Estimates, from a fitted model

Table. ML-estimated room-temperature thermal conductivity [W/(cm K)].
La4MnTeSe6 [P63mc] = 0.0096
Dy1.98Ni0.02O3 = 0.074
Li0.1K0.9HgAs = 0.0112
BiMgAu = 0.123
Lu3GaO6 = 0.051
Yb3Ga5O12 = 0.059
IrCuSb = 0.124
Sc5Ge2Te2 = 0.0184
Sc2HgS4 = 0.0205
Mg8Sn3Si = 0.0384
ZnLa14Sb11 = 0.0118
SrSi0.6C0.4O3 [Pnma] = 0.0143
KLaMo2O8 = 0.0263
clinopyroxene CaMgGe2O6 = 0.055
Cr2MgSe4 = 0.0329
AlScSr2Te5 = 0.0079